| compound | symmetry | functional | V-number |
|---|---|---|---|
| K3TbC3O8(OH)2 | No. 62 | ML-r²SCAN shifted to the HSE06 gap | 65 |
| BaYb(CN$_{2}$)Br$_{2}$ | Cm | ML-r²SCAN shifted to the HSE06 gap | 14.2 |
| TlBGe2S6 | P21 | ML-r²SCAN shifted to the HSE06 gap | 13.1 |
| Cs$_{3}$K$_{2}$TlBr$_{6}$ | Pna2$_{1}$ | ML-r²SCAN+rVV10 shifted to the HSE06 gap | 27.2 |
| Li$_{4}$PbSi$_{2}$S$_{6}$ | C2 | ML-r²SCAN shifted to the HSE06 gap+SOC | 9.4 |
| BZrO2N | Pnma, No. 62 | ML-r²SCAN shifted to the HSE06 gap | 26.3 |
| CrZrO4(MoO4) | P1 | ML-r²SCAN shifted to the HSE06 gap | 16.4 |
| C$_{30}$H$_{35}$Cl$_{3}$O$_{4}$ | P1 | ML-r²SCAN+rVV10 shifted to the HSE06 gap | 35.0 |